Estimates, from a fitted model

Columns: ML-estimated shear modulus [GPa]; ML-estimated Debye temperature [kelvin]; ML-estimated average volume per atom [Å³]; ML-estimated Knoop hardness [GPa]; ML-estimated thermal conductivity λ [W/(m K)]
Sb0.4V1.6Al20.2: 43.5 427 16.9 3.56 18.4
AgGeSb: 21.5 196 24 3.20 4.89
Sr2SiTiO6: 119 603 11.0 13.8 6.3
Sc3Cr2GaP2O14: 69 592 11.3 10.5 3.29
MoC: 238 756 10.3 23.0 130